Estimates, from a fitted model

Columns: ML-estimated Debye temperature θ_D [K]; ML-estimated Young's modulus [GPa]
OC2N10H3 282 18
Mg0.1Hg2.9Tl2S2 102 22
rhodium copper sulfide (Rh3Cu2S2) 290 130
intermetallic LuAuMn4 291 150
Sc2V3.3Si0.7 380 130
SrB2Al2 541 150
Ni2SeO4 461 140
Li2Au3Ca 194 58
Ag2HgCl4 108 15
intermetallic La(GaNi)2 228 76
tin dysprosium oxide (Sn4Dy2O) 230 90
Mo5P0.74B2.26 498 370
YbMg2Sc18Ge3Te17 263 90
iron cadmium selenide (Fe2CdSe4) 193 39
DyNiBrSe 188 50
tantalum rhenium arsenide (TaReAs) 274 250
Mg0.7Al0.15Li0.15B1.5Cd0.5 573 170
Cd2.08Ag1.92 187 59
Li0.03Mg1.97Sn0.14Ge0.86 454 100
OPd2 252 90
RbHf2S6 206 46
intermetallic AlCeNi2 [Fm-3m] 262 100
Mn4Si5W2 543 320
intermetallic YMn6Ru6 366 220